Approximate values: calculated results with some random noise added.

The approximate hybrid DFT (HSE06) result for the binding energy (positive if they attract) (between neutral defects) of a pair made of a Te substitutional on As and the As vacancy in CuAu-I ordered InGaAs<sub>2</sub> (an ordered alloy) is about 0.1 eV.
Method: approximate HSE06 + SOC; property: hole barrier from the first layer into the second; structure: the interface of In<sub>x</sub>Al<sub>1−x</sub>As (x = 0.4375) with In<sub>0.5625</sub>Ga<sub>0.4375</sub>As<sub>0.75</sub>Sb<sub>0.25</sub> (substrate: InP(001)); value: -0.7 eV.
Q: What is the approximate hybrid DFT (HSE06) migration barrier (in all three dimensions) for interstitial Sb (Sb<sub>i</sub>) diffusion in tetragonal SrTiO<sub>3</sub> (q = +3) (remark: At the highest saddle the closed shell isn't the lowest electronic state)? A: about 2.8 eV.
For Sb replacing Ge at site 11 of an amorphous Ti<sub>0.50</sub>(Si,Ge)0.50 film in contact with Si<sub>0.5</sub>Ge<sub>0.5</sub> (sample 11, coordination: 5 Ti, 2 Ge, 1 Si), the shift of the electron barrier at the approximate r2SCAN (VASP, relaxed) level of theory is 0.04 eV.
For an oxygen divacancy in bixbyite Sc<sub>2</sub>O<sub>3</sub>, the lowest energy found relative to the nearest pair (charge +4, 4.34 Å apart) at the approximate DFT (r2SCAN) level of theory is 0.10 eV.
When the C-on-As or C-on-P substitutional defect at the interface of In<sub>0.5</sub>Al<sub>0.5</sub>As on (001) InP (0.72×10¹⁴ per cm²) is treated with approximate DFT (r2SCAN), the segregation energy (from the interior of In0.5Al0.5As) is 0.2 eV.
Modelling a pair made of a C substitutional on Ga and an interstitial F atom in α-GaN (remark: C_Ga–F_i(+2) can rearrange into a lower defect; C_Ga–F_i can rearrange into a lower defect) with approximate hybrid DFT (HSE06), one finds that the transition level below conduction band (+2/+1) is about 2.89 eV.
[approximate DFT (r2SCAN)] The energy relative to the main interface site (in place of N, in the interior of In0.25Ga0.75N) for interfacial N-site Se in the In<sub>0.25</sub>Ga<sub>0.75</sub>N/GaN(0001) heterostructure (2.85×10¹⁴ per cm²) is 0.1 eV.
For B on Si's site next to interstitial O in β-Si3N4 (P63/m) (remark: the host may rearrange around B_Si–O_i(-3); B_Si–O_i can rearrange into a lower defect), the metastable transition level above valence band (-2/-3) at the approximate DFT (r2SCAN) level of theory is 1.93 eV.
With the approximate DFT (r2SCAN) functional, the segregation energy (from the interior of Si) for Mg in place of Si at the interface of GaP on Si(001) (1.69×10¹⁴ per cm²) works out to -1.38 eV.
Method: approximate DFT (r2SCAN); property: segregation energy at the deepest site; structure: W-doped hcp-Co at 400 K; value: about -0.06 eV.
The short answer is that the approximate hybrid DFT (HSE06) binding energy (positive if they attract) (between neutral defects) for P on In's site next to a vacancy of In in zinc-blende InP (F-43m) (remark: P_In–v_In can rearrange into a lower defect; v_In(0) can rearrange into a lower defect; the host may rearrange around v_In(0); v_In can rearrange into a lower defect) is about 2.57 eV.
Note that the approximate hybrid DFT (HSE06) binding energy (positive if they attract) (between neutral defects) for a sulfur–zinc divacancy in zinc blende ZnS is about 4.1 eV.
Approximate hybrid DFT (HSE06) predicts the binding energy (positive if they attract) (between neutral defects) for a pair made of a Sn substitutional on In and the In vacancy in CuAu-I ordered InGaAs<sub>2</sub> (P-4m2, an ordered alloy) (remark: Sn_In–v_In can rearrange into a lower defect; v_In can rearrange into a lower defect) to be about 0.86 eV.
